* K4Na3GaH10 [Cmm2]: ML-r²SCAN r²SCAN bandgap excluding SOC 3.5 eV
* Cd5Te4S [R3m, No. 160]: ML-r2SCAN+rVV10 estimated dE_g^dir/d ln V -1.4 eV